Values estimated by a neural network for real and hypothetical materials.

Within ML-r²SCAN+rVV10, amorphous La41Al32Ti27 oxide (remark: a learned potential made the glass) is found to have an energy of formation ΔE$_f$ of -3.51 eV per atom.

mullite-type Al$_5$O$_6$(BO$_3$) was studied in ML-r²SCAN, where its formation energy per atom equals -3.19 eV per atom.